According to ML-r²SCAN, PaRbOBr$_4$ [C2/m, monoclinic] (at 300 kelvin) has an isotopically pure κ$_{ph}$ of 0.51 W/(m K).
At the ML-HSE06 + spin-orbit coupling level, the In$_{0.6875}$Al$_{0.3125}$As$_{0.375}$Sb$_{0.625}$–In$_{0.75}$Ga$_{0.25}$As$_{0.625}$P$_{0.375}$ heterointerface, strained to InP$_{0.75}$Sb$_{0.25}$ (001) (remark: this method failed a lab check) shows a conduction-band edge of In$_{0.75}$Ga$_{0.25}$As$_{0.625}$P$_{0.375}$ above that of In$_{0.6875}$Al$_{0.3125}$As$_{0.375}$Sb$_{0.625}$ of -0.56 eV.
According to ML-r2SCAN+rVV10, non-crystalline Hf$_{0.5}$Al$_{0.28}$Zr$_{0.22}$O$_{1.645}$N$_{0.143}$ (remark: a learned potential made the glass) has a mass per unit volume of 7.25 g/cm3.
At the ML-HSEsol level, TlGa3As4 [I-42m] (remark: without LO-TO splitting) shows a highest phonon wavenumber at q = 0 (without LO–TO splitting) of 257 cm-1.
According to ML-r²SCAN, LaMg$_3$Cu$_6$GePt$_{12}$ [P4/mmm, tetragonal] has a bare plasma frequency ω$_{pl}$ of 4.39 eV.
According to ML-r²SCAN, amorphous SiO$_2$/HfO$_2$ with a mixed-oxide dipole layer (50% Ac, 50% Pr) (remark: a learned potential made the glass; this method failed a lab check; the HfO2 is largely crystalline) has a Vth change of -0.619 V.
At the ML-r2SCAN+D3 level, non-crystalline As$_{21}$Te$_{34}$Se$_{32}$S$_{13}$ (remark: a learned potential made the glass) shows a predicted gap without tail states of 1.23 eV.
According to ML-r2SCAN+rVV10 with HSE06 band edges, Pnma Co2Si(101) on I-42m Cu2WS4(001) (remark: this method failed a lab check) has a Schottky barrier height for electrons of 0.83 eV.